Estimates from a network trained on simulations for real and hypothetical materials:

Q: What does ML-HSE give for HgBaKAs in F-43m, #216?
A: The ion-clamped dielectric constant is 12.0.

Q: What does ML-HSE06 + SOC give for the Si0.3125Ge0.6875/Si0.15625Ge0.84375 interface, strained to Si0.5Ge0.5 (001) (remark: this method failed a lab check)?
A: The valence band discontinuity ΔE_v (positive if higher in Si0.3125Ge0.6875) is -0.17 eV.

Task: estimate the ML-r²SCAN result for amorphous Se82Mg10Al8 oxynitride with 33% N (remark: a learned potential made the glass).
Answer: formation energy -1.28 eV/atom

Q: What does ML-r2SCAN, quasi-harmonic to first order give for Nb4VTe4 in I4/m?
A: The r²SCAN orientation-averaged coefficient of linear thermal expansion at 300 K is 11.8 ×10⁻⁶ K⁻¹.

Task: estimate the ML-r²SCAN result for an isolated Al impurity in Ru in P6_3/mmc, #194.
Answer: solution energy relative to the elemental solute -0.64 eV

Task: estimate the ML-HSE06 + SOC result for the In0.25Ga0.75As0.3125Sb0.6875/In0.4375Ga0.5625As0.75Sb0.25 interface, strained to AlAs0.9375Sb0.0625 (001) (remark: this method failed a lab check).
Answer: conduction band discontinuity ΔE_c (positive if higher in In0.4375Ga0.5625As0.75Sb0.25) -0.34 eV

Task: estimate the ML-HSE result for O on P's site in AgP15 in P-1 (remark: further charges may be stable).
Answer: E(+/0) - E_VBM 0.82 eV

Q: What does ML-r2SCAN+rVV10 give for SrLa4Se5 in C2/m?
A: The B_0 is 68 GPa.

Q: What does ML-r²SCAN give for the RhFe2(1 0 1) surface in I4/mmm, #139?
A: The workfunction is 4.10 eV.

Task: estimate the ML-r²SCAN result for SrAgCuSe2 in C2/m (at 300 K).
Answer: lattice contribution to thermal conductivity in the isotopically pure limit 0.67 W m-1 K-1

Task: estimate the ML-r2SCAN+rVV10 with HSE06 band edges result for Ag(110)/ZrS3 monolayer (remark: this method failed a lab check).
Answer: φ_Bn 0.05 eV

Q: What does ML-r2SCAN+rVV10 give for the Sn(100)–BaO-terminated BaTiO3(001) interface (remark: this method failed a lab check)?
A: The interfacial work of separation is 0.49 J/m^2.